Neural-network predictions for real and hypothetical materials (not calculations):

compound & space group & system & functional & remark & result \\
\hline
Ba$_{2}$NiAs$_{2}$PO$_{12}$ & P1, #1 & - & ML-r²SCAN+U & - & hole mass 7.9 m_e \\
Pr$_{2}$Ag$_{3}$ScO$_{6}$ & C2/m, #12 & - & ML-hybrid DFT (HSE06) & - & electronic permittivity 4.40 \\
zirconium silicon lanthanum oxide glass (Zr$_{0.39}$Si$_{0.35}$La$_{0.26}$O$_{1.87}$) & - & - & ML-r²SCAN+rVV10 & a learned potential made the glass & Young's modulus 93 GPa \\
Im-3m Fe(110) on Cmcm InVO4(112) & - & - & ML-r²SCAN+rVV10 with HSE06 band edges & this method failed a lab check & electron barrier 0.97 eV \\
Y$_{2}$SnSe & P6$_{3}$/mmc, #194 & - & ML-DFT (r2SCAN) & - & shear modulus 35.2 GPa \\
CaY$_{2}$RhO$_{6}$ & P2$_{1}$/c, #14 & - & ML-hybrid DFT (HSE06) & - & electronic permittivity 4.82 \\
LaAlO$_{3}$ & Pnma, #62 & O interstitial & ML-r²SCAN with HSE06 band edges & further charges may be stable & transition level above valence band (+1/0) 0.66 eV \\
Pd$_{4}$PtIn$_{2}$Si & Pbam, #55 & - & ML-r²SCAN+rVV10 & - & shear modulus 42.2 GPa \\
amorphous Mg28As23Se49 & - & - & ML-r²SCAN+rVV10 & a learned potential made the glass & Young's modulus 32.5 GPa \\
amorphous S52La43Ti5 oxide & - & - & ML-hybrid DFT (HSE06) & a learned potential made the glass & predicted gap with tail states 5.01 eV \\
Al$_{2}$Se$_{5}$(1 1 $\bar{1}$) slab & P1, #1 & - & ML-DFT (r2SCAN) & - & ionization potential 5.71 eV \\
ZnMnMo$_{3}$O$_{8}$ & P6$_{3}$mc, #186 & - & ML-r²SCAN+U and HSE06 & - & static permittivity 12.6 \\
Mg$_{2}$SeN & P2$_{1}$2$_{1}$2$_{1}$, #19 & - & ML-DFT (r2SCAN) & - & shear modulus 35.6 GPa \\
LiH$_{2}$C$_{5}$O$_{4}$(0 1 0) slab & P$\bar{1}$, #2 & - & ML-r²SCAN+rVV10 & - & ionization potential 6.41 eV \\
Sr$_{2}$MgCu & Amm2, #38 & - & ML-r²SCAN+rVV10 & - & shear modulus 11.0 GPa \\
Pt(001)–LiGaO$_{2}$(100) interface & - & - & ML-r²SCAN+rVV10 & this method failed a lab check & work of separation 2.01 J/m² \\